Rough figures, taken from calculations and perturbed at random

With approximate DFT-HSE06, we obtain for In on Ga's site next to a vacancy of N in wurtzite GaN [P63mc] an E$_{bind}$ (In$_{\mathrm{Ga}}$[0] + V$_{\mathrm{N}}$[0] -> (In$_{\mathrm{Ga}}$-V$_{\mathrm{N}}$)[0], positive = bound) of 0.59 eV. With approximate DFT-HSE06, we obtain for the arsenic–arsenic complex (As$_{\mathrm{Te}}$–As$_{\mathrm{Te}}$) in zinc blende CdTe (remark: the host may rearrange around As_Te(+1)) an E$_{bind}$ (As$_{\mathrm{Te}}$[+1] + As$_{\mathrm{Te}}$[+1] -> (As$_{\mathrm{Te}}$-As$_{\mathrm{Te}}$)[+2], positive = bound) of 0.74 eV. Calculations on Ge on Si's site next to Mg on Si's site in beta-Si3N4 [P63/m] with approximate DFT-HSE06 (remark: Ge_Si–Mg_Si(-4) has rearranged away from the named sites; some electrons of Ge_Si–Mg_Si(-4) may be the host's own; Ge_Si–Mg_Si(-4) may not be converged) yield an E$_{bind}$ (Ge$_{\mathrm{Si}}$[-2] + Mg$_{\mathrm{Si}}$[-2] -> (Ge$_{\mathrm{Si}}$-Mg$_{\mathrm{Si}}$)[-4], positive = bound) of -1.18 eV. Calculations on the tin–calcium complex (Sn$_{\mathrm{Hf}}$–Ca$_{\mathrm{Hf}}$) in monoclinic HfO$_2$ with approximate DFT-HSE06 (remark: the host may rearrange around Ca_Hf–Sn_Hf(0); the host may rearrange around Ca_Hf(0)) yield an E$_{bind}$ (neutral pair from neutral constituents, positive = bound) of 0.75 eV.